Surrogate-model predictions for materials that may not exist (not simulated directly).

ML-r²SCAN run on Y2ScInO6 [P21/c] finished: clamped-ion polarisability = 15 Å³ per formula unit
ML-r²SCAN run on Ag9Bi2Ca [No. 166] finished: imaginary part of the interband dielectric function at 1.25 eV = 35
ML-r²SCAN run on Au3Hf4O [No. 139] finished: R(550 nm) = 51 %
ML-r2SCAN+rVV10 with HSE06 band edges run on Be16O4Po9Te3 [No. 33], Te_{Be} center, in the growth environment that most promotes this defect (remark: further charges may be stable) finished: defect formation energy at the valence band maximum (q = 0) = 2.9 eV